Estimates for ideal, clean interfaces

ML-predicted r2SCAN+rVV10 gives P63/mmc Ti2GaC(10-10) on F-43m InAs(110) (remark: this method failed a lab check: work of separation) a work of separation of 1.2 J/m².
ML-predicted r2SCAN+rVV10 gives Mo3Ge(110) [Pm-3n] on a SrCN2(11-20) [R-3m] substrate (remark: this method failed a lab check: work of separation) a work of separation of 1.3 J/m².
ML-predicted r2SCAN+rVV10 predicts that PdCu3(111) [Pm-3m] on a TaB2(0001) [P6/mmm] substrate has a work of separation of 4.3 J/m².
ML-predicted r2SCAN+rVV10 gives Amm2 BaTiO3(100) on Cmc21 BaZnF4(010) a work of separation of 1 J/m².